Bi3GaO6 (P21/c)
functional: ML-r2SCAN
volume: 13.7 Å³/atom

TaSi4Mo2W (P21)
functional: ML-PBEsol
volume: 14.0 Å³/atom